All results below come from a machine-learned surrogate that estimates what the named method would give; none is a calculation or measurement. Some random noise has been added.

The relaxed interfacial work of separation that estimated r2SCAN+rVV10 assigns to Cr(110)/TaN-terminated ε-TaN-structured TaN(11-21) with Al at a dose of 4.3e14 cm^-2 between film and substrate (remark: this method has passed no lab check, and failed one on pairs that react) is about 3.1 J m-2.
Modelling the vacancy-dopant cluster P2AlV in germanium with estimated HSE06, one finds that the total complex binding energy (summed formation energies of the neutral constituents minus that of the neutral cluster) is about 3.6 eV.
In the estimated HSE06 description of substitutional cadmium complexed with a nickel interstitial defect in diamond cubic Si (No. 227), the binding energy (positive if they attract) (between neutral defects) is 1.4 eV.
Within estimated r²SCAN, the relaxed separation energy per unit area for the Al3Sc(111)/WSi2(001) boundary decorated with 0.92 ML of F (remark: not checked against measurements) comes to 0.12 J m-2.
Applied to the Mo adatom and one Br atom in place of a host Se atom on neighbouring sites in 1L-WSe2, estimated HSE06 gives the binding energy (drop in energy from two distant neutral defects to one neutral pair) as 2.28 eV.
If you need the relaxed work of separation (cost per unit area of detaching the film, with the impurity on the more favourable face) for the Ni(001)/LiF(110) boundary decorated with a sheet density of 5.2e14 Cl atoms per cm² (remark: this method failed a lab check: a work of adhesion's change between two substrates), estimated r2SCAN+rVV10 gives 0.4 J m-2.
Estimated HSE06 predicts the binding energy (positive if they attract) (between neutral defects) for a pair made of the Ta interstitial and the Fe interstitial in AlN to be 1.7 eV.
As for Nb(110) deposited over a sheet density of 1.1e15 N atoms per cm² on NbO(110) (remark: not checked against measurements), the relaxed film-substrate work of separation with estimated r²SCAN comes out at 3.15 J m-2.
The estimated HSE06 prediction for the binding energy of the complex for neutral pair from neutral constituents (energy cost of separating the pair) of Fe on Ge's site next to interstitial Cr in diamond-cubic Ge (Fd-3m) is 2.29 eV.
Next is the Pd(i)–O(i) complex in alpha-gallium mononitride, where estimated HSE06 puts the complex binding energy (neutral pair from neutral constituents, positive if bound) at 2.5 eV.
[estimated r²SCAN] The segregation energy (minimum dopant energy over interface sites minus its energy within the semiconductor) for the Hf interstitial at the interface of Si(100) with an overlayer of Mo (remark: an idealized interface) is -2.9 eV.
For a pair made of substitutional cobalt on the germanium site and substitutional fluorine on the germanium site in zinc blende SiGe (alloy in an ordered configuration), the estimated HSE06 Eb (neutral pair from neutral constituents, energy cost of separating the pair) is 1.5 eV.
Using estimated HSE06, we find that the overall cluster binding energy (all species neutral, positive when more stable than the fully separated parts) for a vacancy with two Sn and one C on neighbouring lattice sites in diamond cubic silicon is 2.2 eV.
We consider Al(111) on VB(101) with 10.4 C atoms per square nanometre where the two meet (remark: not checked against measurements), for which the estimated r²SCAN film-substrate work of separation (including relaxation, with the impurity remaining on the surface where it is more stable) is 2.6 J m-2.
